Within ML-r2SCAN with HSE06 band edges, La2Ni3 deposited on N-terminated diamond(111) (remark: this method failed a lab check) is found to have an n-type Schottky barrier of 1.3 eV.

CaMg2 deposited on 3C-SiC(001) was studied in ML-r2SCAN with HSE06 band edges (remark: this method failed a lab check), where its n-type Schottky barrier equals 0.4 eV.

Within ML-r2SCAN with HSE06 band edges, ScCu2Ga deposited on silicon(001), with segregated H (remark: this method failed a lab check) is found to have an n-type Schottky barrier of 0.1 eV.

ytterbium deposited on β-Ga2O3(010) was studied in ML-r2SCAN with HSE06 band edges (remark: this method failed a lab check), where its n-type Schottky barrier equals 0.1 eV.

Nb3Au on diamond(001) was studied in ML-r2SCAN with HSE06 band edges (remark: this method failed a lab check), where its n-type Schottky barrier equals 3.9 eV.

Within ML-r2SCAN with HSE06 band edges, erbium arsenide deposited on gallium nitride (10-10) (remark: this method failed a lab check; 4f levels left out) is found to have an n-type Schottky barrier of 1.0 eV.

LaS on O-terminated diamond(001) was studied in ML-r2SCAN with HSE06 band edges (remark: this method failed a lab check), where its n-type Schottky barrier equals 3.7 eV.

Within ML-r2SCAN with HSE06 band edges, yttrium dihydride deposited on gallium arsenide (001) (remark: this method failed a lab check) is found to have an n-type Schottky barrier of 0.3 eV.